# Neural-network predictions (not simulated directly)

1. amorphous Si32Sr25In24Hf19 oxide: ML-r²SCAN+rVV10 (remark: a learned potential made the glass) mean bond length 2.16 Å
2. amorphous Mg92Bi8 oxide: ML-r²SCAN+rVV10 (remark: a learned potential made the glass) mean bond length 2.08 Å
3. amorphous Si92Cu8 oxynitride with 94% N: ML-r²SCAN+rVV10 (remark: a learned potential made the glass) mean bond length 1.77 Å
4. amorphous yttrium magnesium oxide (Y0.83Mg0.17O1.415): ML-r²SCAN+rVV10 (remark: a learned potential made the glass) mean bond length 2.25 Å